Rough figures, taken from calculations and perturbed at random.

Going by approximate DFT-r2SCAN, the segregation free energy at grain boundaries (ΔF_seg) for arsenic in platinum at 700 K should be -1.09 eV.
Approximate r²SCAN with HSE06 band edges | largely disordered AlMg/ZrO₂, with 4.5 O/nm² at the interface (remark: a learned potential made the glass; doubtful) | p-type Schottky barrier height | about 4.39 eV
Next is substitutional Si on the Al or In site at the In₀.₅Al₀.₅As/InP(001) heterointerface (0.72×10¹⁴ cm⁻²), where approximate DFT-r2SCAN puts the interface segregation energy with respect to a bulk-like site in InP at -0.08 eV.
Note that the approximate DFT-HSE06 migration energy for two-dimensional diffusion in the (0 0 1) plane for Co diffusing interstitially in wurtzite BeO (No. 186, neutral charge state, unpaired electrons: 1) is about 0.3 eV.
If approximate DFT-r2SCAN is used for the AlAs/GaAs(001) heterojunction, the resulting valence-band offset (AlAs minus GaAs) is about -0.5 eV.
The approximate DFT-HSE06 number for the interface segregation energy with respect to a bulk-like site in GaN of Al in place of Ga or In at the interface of In0.25Ga0.75N on GaN(0001) (2.85×10¹⁴ per cm²) is about -0.04 eV.
Result for the SiO₂(100) (rutile structure)/CuAu(101) interface (remark: this method failed a lab check: a work of adhesion's change between two substrates), approximate r²SCAN+rVV10 level, interfacial cleavage energy: 1.1 J/m^2.
The E(impurity in Ge) − E(impurity in Si) obtained with approximate DFT-r2SCAN for the Ge/Si(110) heterojunction with O incorporated interstitially at the interface (1.59×10¹⁴ cm⁻²) is about 1.55 eV.
[approximate DFT-r2SCAN] The highest transition state energy for dopant hopping for Vac_In-mediated Sn_In diffusion in zinc blende InP (No. 216, 2- charge state) is about 2.68 eV.
Next is β-Al0.5Ga1.5O3/β-Al1.25Ga0.75O3 on β-Ga2O3(010) (remark: this method failed a lab check: barrier for holes), where approximate dielectric-dependent hybrid + spin-orbit coupling puts the valence-band offset (β-Al₀.₅Ga₁.₅O₃ minus β-Al₁.₂₅Ga₀.₇₅O₃) at 0.2 eV.
Approximate r²SCAN+rVV10 with HSE06 band edges | the In2Se3-tet/GeSe vdW heterojunction (remark: this method failed a lab check: barrier for holes) | valence-band offset (GeSe minus In₂Se₃-tet) | 0.73 eV
For reference, the approximate r²SCAN (VASP, on a learned potential's structure, cutoff ev: 450, mesh ang: 32, semicore: True) grain boundary segregation energy per defect for a Σ5(310) GB in W with S substituted at the compressed site is about -3.0 eV.
